Calculated results with some random noise added

Compound & Symmetry & Case & Theory & Remark & Result \\
\hline
α-quartz SiO2 & P3221 & O interstitial directly beside Sn occupying one Si site & approximate HSE06 & - & transition level above valence band (+2/+1) 0.57 eV \\
rhombohedral LaAlO3 & R-3c & 1NN complex of one N atom in place of a host O atom with Si substituting for Al & approximate HSE06 & - & +1/0 level, VBM-referenced 1.6 eV \\
rutile GeO2 & P42/mnm & Al at a Ge site & approximate HSE06 & - & transition level above valence band (0/-1) 0.03 eV \\
monoclinic HfO2 & - & single N interstitial and the Nb_Hf substitutional defect on neighbouring sites & approximate HSE06 & Nb_Hf–N_i can rearrange into a lower defect & transition level above valence band (+4/+3) 1.4 eV \\
tetragonal SrTiO3 & - & Al_Ti substitutional defect with the La-on-Sr substitution as its nearest neighbour & approximate HSE06 & sensitive to the host's soft mode; the perfect host can distort, which the reference lacks & location of ε(+2/0) above the valence band edge 0.81 eV \\
wurtzite GaN & - & B_Ga-V_Ga complex & approximate HSE06 & B_Ga–v_Ga can rearrange into a lower defect & transition level above valence band (-2/-3) 2.28 eV \\
bulk hexagonal BN & - & complex of one B atom in place of a host N atom and the Al-on-B substitution at nearest-neighbour separation & approximate HSE06 & - & 0/-1 thermodynamic level (from VBM) 3.29 eV \\
HfZrO4 & Pc & La substituting for Hf directly beside the Ta_Hf substitutional defect, an ordered alloy & approximate HSE06 & some electrons of La_Hf–Ta_Hf(-3) may be the host's own; some electrons of La_Hf–Ta_Hf(-4) may be the host's own & ε(-3/-4) − E_V 4.85 eV \\
CuAu-I ordered InGaAs2 & - & Be substituting for Ga next to a Ga vacancy, an ordered alloy & approximate HSE06 & Be_Ga–v_Ga can rearrange into a lower defect & -2/-3 level relative to the VBM 0.14 eV \\
alpha-Al2O3 & - & single Ti atom replacing Al as a nearest neighbour of C occupying one O site & approximate HSE06 & C_O–Ti_Al(+7) may not be converged; C_O–Ti_Al(+5) may not be converged; the host may rearrange around C_O–Ti_Al(+7) & +7/+5 charge-state transition energy above the VBM 0.55 eV \\
2H-WSe2 & P63/mmc & interstitial H & approximate HSE06 & - & ε(+1/0) − E_V 1.03 eV \\
4H-SiC & - & Cl on C's site next to a vacancy of Si & approximate HSE06 & - & energy of the 0/-1 transition above the valence band top 2.2 eV \\